Machine-learning estimates, not calculations

K(110) deposited on zinc blende-structured SiC(110) / estimated r²SCAN+rVV10 (remark: this method failed its lab check) / ideal work of separation (W_sep) 1 J/m²
I4/mmm WSi2(101) on P4/nmm NaMgAs(101) / estimated r²SCAN+rVV10 (remark: this method failed a lab check: work of separation) / separation work 1.2 J/m²
trigonal Ti3O(0001) on an orthorhombic Ba5Sb4(201) substrate / estimated r²SCAN+rVV10 (remark: this method failed a lab check: work of separation) / separation work 1.9 J/m²
hexagonal MoC(10-10) on a tetragonal RuO2(110) substrate / estimated r²SCAN+rVV10 / separation work 2.5 J/m²
Bi(0001) deposited on Ta2O5(100) / estimated r²SCAN+rVV10 (remark: this method failed a lab check: a work of adhesion's change between two substrates) / ideal work of separation (W_sep) 0.3 J/m²
R-3m Y2C(0001) on P4/mmm NbIr(101) / estimated r²SCAN+rVV10 / separation work 3.1 J/m²
Pb(001) deposited on LaGaO3(010) / estimated r²SCAN+rVV10 (remark: this method failed a lab check: a work of adhesion's change between two substrates) / ideal work of separation (W_sep) 1.2 J/m²
cubic Cs(110) on an orthorhombic MgB4(101) substrate / estimated r²SCAN+rVV10 (remark: this method failed a lab check: work of separation) / separation work 0.7 J/m²
P63/mmc MnBi(10-10) on P63/mmc Mg(10-11) / estimated r²SCAN+rVV10 / separation work 1.2 J/m²
cubic KTaO3(100) on a tetragonal PbTiO3(100) substrate / estimated r²SCAN+rVV10 / separation work 1.2 J/m²
Os(0001) deposited on RuB2(110) / estimated r²SCAN+rVV10 (remark: this method has passed no lab check, and failed one on pairs that react) / ideal work of separation (W_sep) 4.5 J/m²
cubic Co2FeSi(110) on an orthorhombic CsPbBr3(010) substrate / estimated r²SCAN+rVV10 (remark: this method failed a lab check: work of separation) / separation work 1 J/m²
Immm Nb3B4(001) on Cmcm BaPd(010) / estimated r²SCAN+rVV10 / separation work 2 J/m²
hexagonal Pd2Si(0001) on a monoclinic Ni5Ge3(110) substrate / estimated r²SCAN+rVV10 / separation work 3.2 J/m²
cubic CoSi(110) on a monoclinic PbTi3O7(100) substrate / estimated r²SCAN+rVV10 (remark: this method failed a lab check: work of separation) / separation work 1 J/m²
P6/mmm SrPd5(0001) on Pca21 Bi2MoO6(120) / estimated r²SCAN+rVV10 (remark: this method failed a lab check: work of separation) / separation work 1.4 J/m²